ML-r2SCAN+rVV10 and r2SCAN gives Ag₂BeSnSe₂S₂ (Fmm2) a Frohlich coupling strength for holes of 0.61.
ML-r2SCAN with HSE06 band edges predicts that Ti₃Pd₅ on top of H-terminated diamond (110) (remark: this method failed a lab check) has an EF − Ev at the interface of 0.50 eV.